Properties predicted by machine learning for possibly hypothetical materials (not simulated directly):

[ML-r2SCAN] Ca3Si4 in P63/m, neutral Si vacancy, Si-rich: formation energy = 1.42 eV